Neural-network predictions (not first-principles results):

When amorphous Sb-Ge-Al (28 at.% Ge and 20 at.% Al, balance Sb) is calculated with ML-HSE06 hybrid DFT (remark: a learned potential made the glass), the predicted band gap (tail states excluded) is 1.60 eV.

We ran ML-r2SCAN meta-GGA on amorphous silicon yttrium oxide (Si0.87Y0.13O1.935) (remark: a learned potential made the glass) and found that its predicted gap with tail states is 4.94 eV.

We ran ML-HSE06 hybrid DFT on amorphous Si82Y10La8 oxide (remark: a learned potential made the glass) and found that its predicted gap with tail states is 5.94 eV.

When amorphous As50Al27Mg23 oxynitride with 7% N is calculated with ML-HSE06 hybrid DFT (remark: a learned potential made the glass), the predicted gap with tail states is 4.25 eV.

We ran ML-HSE06 hybrid DFT on amorphous Ge-Te-Si-S (38 at.% Te, 13 at.% Si and 11 at.% S, balance Ge) (remark: a learned potential made the glass) and found that its predicted band gap (tail states excluded) is 1.49 eV.

When amorphous silicon tantalum titanium oxide (Si0.78Ta0.13Ti0.09O2.065) is calculated with ML-r2SCAN meta-GGA (remark: a learned potential made the glass), the predicted gap with tail states is 3.92 eV.

When amorphous GeMgTaON (23.4 at.% Ge, 15.2 at.% Mg, 2.5 at.% Ta, 40 at.% O and 18.8 at.% N) is calculated with ML-r2SCAN meta-GGA (remark: a learned potential made the glass), the predicted gap with tail states is 2.79 eV.

We ran ML-HSE06 hybrid DFT on amorphous Si65Sc20Au15 oxide (remark: a learned potential made the glass) and found that its predicted gap with tail states is 4.86 eV.

When amorphous As93La7 oxide is calculated with ML-HSE06 hybrid DFT (remark: a learned potential made the glass), the predicted gap with tail states is 4.39 eV.

We ran ML-HSE06 hybrid DFT on amorphous silicon magnesium titanium scandium oxide (Mg/(Si+Mg+Ti+Sc) = 0.33, Ti/(Si+Mg+Ti+Sc) = 0.06, Sc/(Si+Mg+Ti+Sc) = 0.06) (remark: a learned potential made the glass) and found that its predicted gap with tail states is 4.73 eV.

When amorphous scandium silicon oxide (Si/(Sc+Si) = 0.38) is calculated with ML-HSE06 hybrid DFT (remark: a learned potential made the glass), the predicted gap with tail states is 5.48 eV.

We ran ML-HSE06 hybrid DFT on amorphous YSiTaON (16.8 at.% Y, 16 at.% Si, 3.6 at.% Ta, 57.8 at.% O and 5.7 at.% N) (remark: a learned potential made the glass) and found that its predicted gap with tail states is 4.74 eV.